Machine-learning estimates, not calculations

## monoclinic HfO2, first-neighbour pair formed by C on the O sublattice and Fe on the Hf sublattice
surrogate HSE06 results
binding energy (positive if they attract) (C_O(-2) + Fe_Hf(-2) → C_O–Fe_Hf(-4)): -1.16 eV

## 4H-SiC (P63mc), Ga_C substitutional defect paired with the B-on-C substitution at nearest-neighbour distance
surrogate HSE06 results
reaction energy gain for B_C(0) + Ga_C(+1) → B_C–Ga_C(+1): 1.27 eV

## θ-Al2O3, Be_Al substitutional defect immediately neighbouring a single Mg atom replacing Al
ML-estimated HSE06 results
pair binding energy for a Fermi level at the conduction band's bottom: -0.49 eV